ML-r²SCAN predicts that V4SnSi7 (space group I-4m2) has a stiffness matrix element C44 of 132.3 GPa. ML-r²SCAN gives Y6Zn9In5Ga2 (space group Cmcm) a stiffness matrix element C44 of 49.0 GPa. ML-r2SCAN+rVV10 gives Sn3BiP2 (space group P-1) a stiffness matrix element C44 of 24.3 GPa. ML-r2SCAN+rVV10 predicts that Cs4Ga3BTe8 (space group Cc) has a stiffness matrix element C44 of 6.2 GPa. ML-r2SCAN+rVV10 gives Ni5AlSe2 (space group I4/mmm) a stiffness matrix element C44 of 30.7 GPa. ML-r²SCAN predicts that Mn10Ga3Si3 (space group P-62m) has a stiffness matrix element C44 of 69.6 GPa. ML-r²SCAN gives PrFS (space group Pnma) a stiffness matrix element C44 of 46.8 GPa. ML-r2SCAN+rVV10 gives C4H10CuTl2O4 (space group C2/m) a stiffness matrix element C44 of 8.5 GPa.